Rough figures, taken from calculations and perturbed at random

Task: estimate the approximate HSE06 result for a missing N atom beside a Sc atom occupying a Ga site in wurtzite GaN.
Answer: binding energy, neutral complex from neutral partners 0.43 eV

Q: What does approximate r2SCAN give for Cr(i) in the +2 charge state in α-quartz SiO2 (unpaired electrons: 4)?
A: The hopping barrier for long-range diffusion (along [0 0 1]) is 0.57 eV.

Q: What does approximate HSE06 give for interstitial N in charge state +1 in Ge (diamond-cubic) (remark: The final single points moved r2SCAN's barrier by -0.13 eV, so it depends on the k-points, or on which electronic state a run finds)?
A: The activation energy for migration (in all three dimensions) is 1.27 eV.

Q: What does approximate HSE06 give for a single Si atom replacing Ga adjacent to the H interstitial in zinc-blende GaAs?
A: The defect-pair binding energy for Si_Ga(+1) + H_i(-1) → Si_Ga–H_i(0) is 1.02 eV.

Q: What does approximate HSE06 give for the C_i-O_i pair in 4H-SiC [P63mc]?
A: The complex binding energy for total charge +2 is 3.29 eV.

Task: estimate the approximate HSE06 result for the Be_B-V_B pair in c-BN (remark: Be_B–v_B(-3) may not be converged; Be_B–v_B(-4) may not be converged; Be_B–v_B can rearrange into a lower defect).
Answer: position of the -3/-4 level above the VBM 4.69 eV

Q: What does approximate r2SCAN give for vacancy-mediated Nb diffusion in Ir [Fm-3m] (fcc, on Ir's site, paired with a vacancy of Ir)?
A: The migration barrier (in all three dimensions) is 2.73 eV.

Task: estimate the approximate r2SCAN result for vacancy-mediated Cl_O (V_O partner) in the +3 charge state in In2O3 [Ia-3] (bixbyite).
Answer: diffusion barrier (in all three dimensions) 1.72 eV

Q: What does approximate HSE06 give for a complex of substitutional N on the O site and the N-on-O substitution at nearest-neighbour separation in hexagonal La2O3 [P-3m1] (remark: a level of N_O–N_O may be missing)?
A: The energy of the +2/-2 transition above the valence band top is 3.09 eV.

Q: What does approximate r2SCAN give for the Al_W–V_W complex in W [Im-3m] (bcc)?
A: The migration barrier (in all three dimensions) is 2.33 eV.

Task: estimate the approximate HSE06 result for diffusing N interstitials in charge state +1 in Cu2O (cuprite, unpaired electrons: 2).
Answer: rate-limiting migration barrier (in all three dimensions) 1 eV

Q: What does approximate HSE06 give for a complex of the Nb_Zr substitutional defect and Cl occupying one O site at nearest-neighbour separation in monoclinic ZrO2 (remark: the host may rearrange around Cl_O(+3))?
A: The binding energy associated with Cl_O(+3) + Nb_Zr(+1) → Cl_O–Nb_Zr(+4) is -0.37 eV.